In3Bi2IrY3 (P-62m); ML-r²SCAN; interband ε2 (1.5 eV): 18.7
AmMg9Cu6S15 (Pmmm); ML-r²SCAN; interband ε2 (1.5 eV): 1.04
PbRuSc2C (P4mm); ML-r²SCAN; interband ε2 (1.5 eV): 18.7
Fe8SiAs2 (C2/m); ML-r²SCAN; interband ε2 (1.5 eV): 24.9
Na4PbTi3(CN2)8 (R-3m); ML-r²SCAN; interband ε2 (1.5 eV): 1.16
MgYSb (I4/mmm); ML-r2SCAN+rVV10; interband ε2 (1.5 eV): 11.1
Ga2CoHf3 (P21/m); ML-r²SCAN; interband ε2 (1.5 eV): 24.0
Pd3Mn2Li (Pmma); ML-r²SCAN; interband ε2 (1.5 eV): 32.4
Al2ZnV (I-4m2); ML-r²SCAN; interband ε2 (1.5 eV): 17.9
Au7PdIn9Sc7 (R-3m); ML-r²SCAN; interband ε2 (1.5 eV): 25.7
TiV3B2Pd2 (Cmcm); ML-r²SCAN; interband ε2 (1.5 eV): 33.8
V4ZnN2S (P-6m2); ML-r²SCAN; interband ε2 (1.5 eV): 29.3
Al2Ag2Y (P4/nmm); ML-r²SCAN; interband ε2 (1.5 eV): 13.0
PbAgSc6 (P-6m2); ML-r²SCAN; interband ε2 (1.5 eV): 21.0
Se2Ir4GaSn3 (P-4m2); ML-r²SCAN; interband ε2 (1.5 eV): 18.2
Sn3Al5Ba2 (P-4m2); ML-r²SCAN; interband ε2 (1.5 eV): 25.3
Rh2LaGe (Pmma); ML-r²SCAN; interband ε2 (1.5 eV): 27.4
Fe10Sc6ZrY11 (Pmm2); ML-r²SCAN; interband ε2 (1.5 eV): 24.4
Rh2TaHf (P4/mbm); ML-r²SCAN; interband ε2 (1.5 eV): 24.1
Ru8AgAl8Ca7 (Pmma); ML-r²SCAN; interband ε2 (1.5 eV): 20.8
Co2MnPAs (P4/mmm); ML-r²SCAN; interband ε2 (1.5 eV): 23.7
Sr6GaSn (P4/mmm); ML-r²SCAN; interband ε2 (1.5 eV): 19.4
Ag7Ni2ScCa (Imm2); ML-r²SCAN; interband ε2 (1.5 eV): 20.2
La8As3TeSe4 (R-3m); ML-r2SCAN+rVV10; interband ε2 (1.5 eV): 0.76
Hf10Ge3As3 (P-62m); ML-r²SCAN; interband ε2 (1.5 eV): 23.7
SnNiLaCa (F-43m); ML-r²SCAN; interband ε2 (1.5 eV): 14.8
Ga2MgY3 (P4/mmm); ML-r²SCAN; interband ε2 (1.5 eV): 36.0
Pd4Pt3Ga (C2/m); ML-r²SCAN; interband ε2 (1.5 eV): 32.1
SbAl2Zr4 (Cmmm); ML-r²SCAN; interband ε2 (1.5 eV): 23.1
Ga2Au4Fe2Ba3 (P-3m1); ML-r²SCAN; interband ε2 (1.5 eV): 19.4
ZnAg12Ir3 (P4/mmm); ML-r²SCAN; interband ε2 (1.5 eV): 22.4
Sc4La3SrO12 (Im-3); ML-r²SCAN; interband ε2 (1.5 eV): 0.394